Estimates, from a fitted model

For each compound: ML-estimated energy gap [electron-volts]; ML-estimated highest phonon frequency [cm⁻¹]; ML-estimated Young's modulus [GPa]; ML-estimated θ_D [kelvin]
In0.3P0.1As0.9Ga0.7, 1.20 339 100 307
NaPbVO5 [Pna21], 2.44 889 80 335
Rb1.56Ni2.7Ti5.3O16, 2.10 850 160 489
SbBiTeO6, 3.15 764 100 298
Gd2WO6, 4.05 848 160 379
Tm0.05B0.95PS4, 3.09 805 23 235
TlBi0.96Sb0.04Te3, 0.32 156 37 133
GaP0.93As0.07 [F-43m], 2.18 379 130 433
CdCl1.84Br0.16, 5.59 239 28 179
CsGaSeN4, 3.21 1645 29 196
NaPrHgTe3 [Cmcm], 1.42 172 33 143
K3Nb2Te11As, 0.84 271 25 148
Tl2.85Rb0.15VS4, 1.75 464 24 147
Gd2SO6, 6.58 1113 120 386
Ni0.75Zn2.25V2O8, 2.30 898 130 462
CuB2O3.25S0.75, 2.83 1190 200 638